Surrogate-model predictions

According to estimated r2SCAN+rVV10, rock-salt LiF (100) covered by orthorhombic SrSnO₃ (010) has an interfacial work of separation of 1.11 J/m2.
At the estimated r2SCAN+rVV10 level, NaCl-type NaH (100) covered by rhombohedral AlF₃ (10-14) shows an interfacial work of separation of 0.46 J/m2.